Neither calculated nor measured, every value below is a machine-learned model's estimate of what the named method would find. Some random noise has been added.

For B at an interstitial site at the plane of contact between Zr3Si2 (U3Si2 type) and Ge(111) (remark: an idealized interface), we find the ML-r2SCAN bulk-to-interface transfer energy (dopant energy at the best interface site minus that in the semiconductor) to be -3.7 eV.
For the Er3Si5/Ge(001) interface with S occupying one Ge site (remark: an idealized interface), the energy of segregation (dopant at the optimal interface site minus dopant in the semiconductor) at the ML-r2SCAN level of theory is about -4.1 eV.
Estimated segregation energy (best interface site versus semiconductor bulk, negative values favour pile-up) for an interface between ScSi and Ge(001) containing a single Co interstitial (remark: an idealized interface) (ML-r2SCAN): -2.8 eV.
Question: For one Fe atom in an interstitial position at the interface of amorphous Al0.6Si0.4O1.7 on Si(001) (remark: an idealized interface; a learned potential made the glass), what is the segregation energy (minimum dopant energy over interface sites minus its energy within the semiconductor) in ML-r2SCAN? Answer: 0.1 eV.
Checked the ML-r2SCAN interfacial segregation energy (energy at the preferred interface site, taking the semiconductor interior as zero) for an interface between GdSi2 and Ge(001) containing Ni at an interstitial site (remark: an idealized interface) and got -2.43 eV.
For the minimum segregation energy (interface minus semiconductor interior, at the most favourable site) of the P_Ge substitutional defect in the interfacial region of LaSi/Ge(110) (remark: an idealized interface), ML-r2SCAN yields -1.6 eV.
Going by ML-r2SCAN, the solute segregation energy (energy with the dopant at its preferred interface site less that with it in the semiconductor) for Sb substituting for Ge at the Ge(110) face beneath a layer of Ti5Si3 (Mn5Si3 type) (remark: an idealized interface) should be -1.2 eV.
[ML-r2SCAN] The best-site segregation energy (interface minus semiconductor interior) for a single Zn atom replacing Si at the Si(001) face beneath a layer of amorphous Sc0.6La0.4O1.5 (remark: an idealized interface; a learned potential made the glass) is about -0.3 eV.
This section concerns the Nb3Au2 (relaxed from COD 1510447)/Ge(111) interface with N at an interstitial site (remark: an idealized interface), whose best-site segregation energy (interface minus semiconductor interior) in ML-r2SCAN is -4.5 eV.
The ML-r2SCAN data give the interfacial segregation energy (energy at the preferred interface site, taking the semiconductor interior as zero) for the Sc_i defect at the boundary between SiGe(001) and a film of Ni3Si (remark: an idealized interface) as -2.89 eV.
Applied to the V2B3/Si(001) interface with a single S interstitial (remark: an idealized interface), ML-r2SCAN gives the interface segregation energy (referenced to the dopant inside the semiconductor, negative if the best interface site attracts it) as -2.3 eV.
The ML-r2SCAN data give the segregation energy (best interface site versus semiconductor bulk, negative values favour pile-up) for one Ti atom in an interstitial position located at the Si(110)/Hf boundary (remark: an idealized interface) as about -2.6 eV.
Based on ML-r2SCAN, the best-site segregation energy for one Ag atom in an interstitial position in the interfacial region of Ba/Si(001) (remark: an idealized interface) is estimated at about -3.4 eV.
For interstitial Ru at the interface of Gd on SiGe(110) (remark: an idealized interface), we find the ML-r2SCAN bulk-to-interface transfer energy (dopant energy at the best interface site minus that in the semiconductor) to be -5.30 eV.
ML-r2SCAN interfacial segregation energy (energy at the preferred interface site, taking the semiconductor interior as zero) for an interstitial Au atom at the SiGe(001) face beneath a layer of Sr5Ge3 (remark: an idealized interface): -3.3 eV.
